Calculated results with some random noise added

[approximate HSE06] hexagonal La2O3, interstitial C atom in charge state +4 (remark: The lowest form's or the saddle's largest moves, in the smaller cell and then in HSE06, add up to over 0.8 Å, so HSE06's value is less sure): migration energy (within the (0 0 1) plane) = 1.57 eV
[approximate HSE06] HfZrO4 (Pc), Ag_int in the +1 charge state, ordered ferroelectric: rate-limiting migration barrier (along [1 0 0]) = 1.36 eV